# Predictions of a model fitted to DFT for possibly hypothetical materials (not simulated directly)

We ran ML-r²SCAN+U on Y2TiSnO6 (R3) (remark: without LO-TO splitting) and found that its ω_max(Γ) is 657 1/cm.